Surrogate-model predictions for possibly hypothetical materials (not simulated directly).

With ML-DFT (r2SCAN), we obtain for Ti2AlC on Si(110) an areal energy density of the interface of -0.4 J/m2.